Estimates, from a fitted model

For each compound: ML-estimated thermal conductivity [W/(m K)]; ML-estimated polycrystalline Young's modulus [GPa]
BaSbCo: 1.79, 61
CsH3I4: 0.80, 9.9
SrMgSiO4: 2.31, 136
MgSi0.95La0.05N2Yb0.02O0.03: 13.5, 251
OsZn4: 14.4, 150
Cs3Ba4P2H24N15: 1.07, 37.0
Er0.8Dy1.2SO2: 6.1, 169
ONbGe: 11.8, 227
Fe0.92Eu0.08BO3: 10.1, 192
KY(CrO4)2: 3.59, 61
AgSbSCl2: 0.419, 28.9
Ba2LiPb2S3F7: 0.84, 51
Sr1.6La0.001F1.4: 19.9, 48.9
CuBiSeCl2: 0.82, 44.6
Zn0.95S0.98Ga0.02P0.05: 6.8, 86
YLiTi2O6: 2.65, 200